Estimated by a model fitted to DFT

ML-predicted r2SCAN+rVV10 predicts that P213 PtAl(111) on P6/mmm YGa2(0001) has a work of separation per unit area of 4.07 J/m2. ML-predicted r2SCAN+rVV10 gives half-Heusler YPtSb(110) with a cubic SiGe(110) overlayer a work of separation per unit area of 1.87 J/m2. ML-predicted r2SCAN+rVV10 gives cubic ZrO2(111) with a β-TeO3(01-12) overlayer a work of separation per unit area of 1.28 J/m2. ML-predicted r2SCAN+rVV10 predicts that tetragonal NbTe4(100) with a rhombohedral Y2C(0001) overlayer has a work of separation per unit area of 2.2 J/m2. ML-predicted r2SCAN+rVV10 gives trigonal CaSb2O6(11-20) with a trigonal Ti6O(0001) overlayer (remark: this method failed a lab check: work of separation) a work of separation per unit area of 5.85 J/m2. ML-predicted r2SCAN+rVV10 gives B2 NdHg(110) with a cubic ScAl3(100) overlayer a work of separation per unit area of 2.04 J/m2. ML-predicted r2SCAN+rVV10 gives trigonal ThCu2P2(0001) with a ζ-Fe2N-type W2C(101) overlayer (remark: this method failed a lab check: work of separation) a work of separation per unit area of 2.92 J/m2. ML-predicted r2SCAN+rVV10 predicts that rhombohedral Sr2NI(10-14) with a β-Co(111) overlayer (remark: this method failed a lab check: work of separation) has a work of separation per unit area of 0.93 J/m2. ML-predicted r2SCAN+rVV10 predicts that cubic LuS(100) with a cubic LaS(100) overlayer has a work of separation per unit area of 0.77 J/m2. ML-predicted r2SCAN+rVV10 gives orthorhombic SrSn(001) with an orthorhombic Ru5Si3(010) overlayer a work of separation per unit area of 1.97 J/m2. ML-predicted r2SCAN+rVV10 gives trigonal Mg4Ta2O9(0001) with a cubic ScS(100) overlayer (remark: this method failed a lab check: work of separation) a work of separation per unit area of 0.55 J/m2. ML-predicted r2SCAN+rVV10 gives Ce(001)/SrMoO4(112) (remark: this method failed a lab check: a work of adhesion's change between two substrates) an interface separation energy of 2.07 J/m2.